In place of calculations or measurements, all entries below give a machine-learned model's estimate of what the named method would yield. Some random noise has been added.

Within the ML-predicted DFT (r2SCAN) approximation, the solute segregation energy (energy with the dopant at its preferred interface site less that with it in the semiconductor) for an interstitial oxygen atom where Hf3Si2 (U3Si2 type) meets Si (001) (remark: an idealized interface) takes the value -1.8 eV.
Checked the ML-predicted DFT (r2SCAN) dopant segregation energy for an extra niobium atom between lattice sites at the buried interface of Pt2Si-covered Si (111) (remark: an idealized interface) and got about -1.76 eV.
For the solute segregation energy (energy with the dopant at its preferred interface site less that with it in the semiconductor) for an extra fluorine atom between lattice sites sitting between the YB2 film and the Si (001) surface (remark: an idealized interface), the ML-predicted DFT (r2SCAN) value is about -2.55 eV.
The ML-predicted DFT (r2SCAN) data give the segregation energy (minimum dopant energy over interface sites minus its energy within the semiconductor) for the niobium interstitial placed at the a-Nb2O5-on-Si (001) interface (remark: an idealized interface; a learned potential made the glass) as about 0.0 eV.
If you need the segregation energy (final minus initial energy as the dopant leaves the semiconductor interior for the best interface site) for the boron-on-Si substitution at the interface between a-Ga2O3 and Si3Ge (001) (remark: an idealized interface; a learned potential made the glass), ML-predicted DFT (r2SCAN) gives about -0.21 eV.
For reference, the ML-predicted DFT (r2SCAN) dopant segregation energy (best interface site relative to the semiconductor interior, negative if the interface is preferred) for a substitutional boron atom at the Si (110) face beneath a layer of Pt2Si (ThH2 type) (remark: an idealized interface) is -0.57 eV.
Result for vanadium at an interstitial site at the interface between Ru2Si and SiGe (001) (remark: an idealized interface), ML-predicted DFT (r2SCAN) level, segregation energy (best interface site versus semiconductor bulk, negative values favour pile-up): -2.2 eV.
